# Estimates from a network trained on simulations for materials that may not exist (not simulated directly)

| Compound | Theory | Remark | Result |
|---|---|---|---|
| β-Ga1.5Al0.5O3/β-In0.5Al1.5O3 heterostructure grown on β-AlIn0.5Ga0.5O3(001) | an ML model of a dielectric-dependent hybrid with spin–orbit coupling | this method failed a lab check | conduction-band edge of β-Al1.5In0.5O3 above that of β-Al0.5Ga1.5O3 0.5 eV |
| amorphous antimony-selenium-sulfur (27 at.% Sb, 61 at.% Se and 12 at.% S) | ML-r2SCAN+rVV10 | a learned potential made the glass | Young's modulus of elasticity 18 GPa |
| cubic BaNbO3(110)/tetragonal Bi2O2Se(103) interface | ML-r2SCAN+rVV10 with HSE06 band edges | this method failed a lab check | n-SBH -0.8 eV |
| Na(110) coating on ZnO(11−20) | ML-r2SCAN+rVV10 | this method failed a lab check | separation work 1.0 J m⁻² |